A fitted model's guesses for known or invented materials:

[ML-r2SCAN] Ta3MoMn8 [No. 156]: plasma frequency = 1.4 eV
[ML-r2SCAN] AlGa2RePd7 [No. 227]: bulk modulus = 185 GPa